Neural-network predictions for real and hypothetical materials:

ruthenium metal (Ru) (P6₃/mmc, No. 194), Pt at infinite dilution by ML-DFT (r2SCAN) => heat of solution from its element 0.1 eV